Estimates, from a fitted model

Columns: ML-estimated band gap [eV]; ML-estimated highest phonon frequency [THz]; ML-estimated thermal conductivity [W/(m K)]; ML-estimated Debye temperature [K]
NaSrCO₃F, 6.4, 44.7, 1.99, 380
GaP₀.₅Sb₀.₅, 1.5, 10.7, 11.1, 338
SrPH3S4, 3.9, 52.0, 1.38, 258
ZrS₁.₆₁Se₀.₃₉, 1.6, 9.90, 5.9, 261
Al₀.₉Ga₀.₁As₀.₄Sb₀.₆, 1.5, 11.1, 9.1, 321
Cs₀.₂₂Rb₀.₇₈SnI₃, 1.5, 3.43, 0.302, 114
Si₀.₁C₀.₉O₂, 8.0, 60.5, 3.45, 283
Gd₁.₂Nd₀.₈Te₃, 0.77, 5.10, 0.88, 192
Sr(BiO₂)₂, 3.1, 19.2, 1.76, 201
Pd(BrO₃)₂, 1.8, 26.3, 3.14, 205
Pnma In₆Cu₃S₁₀I, 1.6, 10.3, 1.63, 239
Co₃Sn₁.₃₄In₀.₆₆S₂, 0.30, 12.2, 2.44, 345
In₀.₅Sn₀.₅Te, 0.41, 3.62, 0.77, 173
GaP₀.₈Sb₀.₂, 1.8, 11.1, 15.3, 389
K₂BaSe₂(H₂O)₂, 3.6, 75.6, 1.16, 206
CuIn₂Te₄, 0.9, 5.25, 1.97, 176
SnCr2O3F2, 2.1, 20.3, 3.52, 401
LiCe₀.₈Eu₀.₂PS₄, 2.4, 17.3, 1.40, 274
H2Hg3Ge2S8, 2.5, 37.6, 0.76, 179
Rb2Nd2Ge3O10, 4.7, 25.2, 1.93, 376
Tb₂TiZnO₆, 3.5, 20.9, 2.18, 447
I-42d CuInS₀.₃₈Se₁.₆₂, 1.0, 9.04, 3.10, 229
Li₁.₉₇Co₀.₀₃SeO₄, 4.3, 28.3, 2.58, 403
CsInO₂, 3.5, 17.5, 3.02, 249